# Predictions of a model fitted to DFT for real and hypothetical materials

[ML-r2SCAN] Zr₄O₇F (P4̄3m): plasma frequency = 1.9 eV
[ML-r2SCAN] barium gold germanide (BaAu₂Ge₂) (I4/mmm): plasma frequency = 5.4 eV
[ML-PBEsol, from the Fermi surface] Ni₂Re₃Al₆ScLa₂ (P4/mbm): mean plasma frequency = 2.5 eV
[ML-r2SCAN] Sr₃LaMg₁₀BPd₂ (P3m1): plasma frequency = 2.9 eV
[ML-r2SCAN] Ho₃Sc₃Ga₄B₈Ru₆ (Pmn2₁): plasma frequency = 2.1 eV
[ML-r2SCAN] intermetallic Zr₃CrCo₈ (R3m): plasma frequency = 2.5 eV
[an ML model of the bands' velocities (r2SCAN, with PBEsol's spin-orbit correction)] intermetallic HfZn (Pm3̄m): plasma energy in r2SCAN = 2.4 eV
[ML-r2SCAN] intermetallic La₂FeCo₃Pt₄ (I4/mmm): plasma frequency = 3.2 eV
[ML-r2SCAN] intermetallic Ca₂Rh₂Sn (C2/c): plasma frequency = 2.6 eV
[ML-r2SCAN] Ge₂RhCuGa (Imm2): plasma frequency = 5.1 eV
[ML-r2SCAN] Ba3Sr3Mg20Pt2Rh4 (Pmm2): plasma frequency = 3.1 eV
[ML-r2SCAN] Hf₇As₂Ge₂ (Imm2): plasma frequency = 2.8 eV